Approximate values: calculated results with some random noise added.

In approximate DFT-r2SCAN, the activation barrier for 3D migration (upper bound) associated with B migration by the interstitial mechanism in GeO2 (P3121, α-quartz, charge +3) (remark: r2SCAN's barrier changed by +0.32 eV from the smaller supercell to the larger, so it may not be converged in the cell's size) is about 1.19 eV.
According to approximate DFT-r2SCAN, the segregation energy at the most favorable site for Ag with Os in solid solution (450 K) equals -0.26 eV.
The short answer is that the approximate DFT-HSE06 Ec − ε(0/-) for Al on Sn's site next to Al on Sn's site in rutile SnO2 (P42/mnm) is about 1.8 eV.
As for the O-Cd pair (O_N–Cd_Ga) in GaN (gallium nitride), the binding energy (neutral defects, isolated defects minus complex) with approximate DFT-HSE06 comes out at about 3.45 eV.
Turning to a Σ27(115) grain boundary in Cu with its tight atom taken out, in a 3-fold cell, the approximate DFT-r2SCAN average segregation energy per defect amounts to -0.34 eV.
Our approximate DFT-r2SCAN estimate of the E_seg (from bulk Si) for an interfacial Zn_Ge or Zn_Si defect in the Ge/Si(001) heterostructure (at a coverage of 0.84 × 10¹⁴ atoms cm⁻²) is -0.85 eV.
Here the lowest energy found relative to the nearest-neighbour configuration for defects 3.61 Å apart in charge state 0 for the Si-Ge pair (Si_C–Ge_Si) in 4H-SiC (P6₃mc, no. 186) (remark: Ge_Si–Si_C(0) can rearrange into a lower defect) is given by approximate DFT-r2SCAN as about 0.1 eV.
[approximate HSE06 + spin-orbit coupling] The n-SBH change for the Ga-on-Ge defect in atomic layer 4 (site 3, next to 2 Ge and 2 Si atoms) of the Si₀.₅Ge₀.₅/amorphous Ti₀.₅₀(Si,Ge)0.50 junction, sample 1 is about 0.7 eV.
Estimated energy barrier for migration within the (0 0 1) plane for Ruᵢ diffusion in ZnO (zinc oxide) (q=+2) (remark: At the highest saddle the closed shell isn't the lowest electronic state; If the spin changes on the way, to 4 unpaired electrons, the barrier in r2SCAN in the smaller cell could be as low as 1.13 eV; If the spin changes on the way, to 2 unpaired electrons, the barrier in r2SCAN could be as low as 1.01 eV; If the spin changes on the way, to 2 unpaired electrons, the barrier in HSE06 could be as low as 1.35 eV) (approximate DFT-r2SCAN): about 2.21 eV.
If approximate PBE0 is used for C on O's site next to Zr on In's site in bixbyite In2O3 (Ia-3) (remark: C_O–Zr_In(+7) may not be converged; the host may rearrange around C_O–Zr_In(+5); C_O–Zr_In(+5) may not be converged), the resulting ε(7+/5+) − Ev is about 0.9 eV.
Approximate DFT-HSE06 predicts the metastable Ec − ε(0/-) for the F-Ga pair (Fᵢ–Ga_Zr) in monoclinic ZrO₂ to be 2.92 eV.
As for the N-F pair (N_O–F_O) in o-HfO₂ (Pca2₁, no. 29), the metastable Ec − ε(0/-) with approximate DFT-HSE06 comes out at about -0.1 eV.
Using approximate DFT-HSE06, we find that the Ec − ε(+/-) for the vacancy-Y pair (Vac_O–Y_Ge) in quartz-type GeO₂ (remark: the host may rearrange around Y_Ge–v_O(-1)) is about 1.99 eV.
In approximate DFT-r2SCAN, the energy difference ΔE for Ga-site substitution in the first GaAs atomic layer, measured from the main interface site associated with Al- or Ga-site B at the Al₀.₂₅Ga₀.₇₅As-on-GaAs(001) interface (at a coverage of 1.56 × 10¹⁴ atoms cm⁻²) is 0.1 eV.
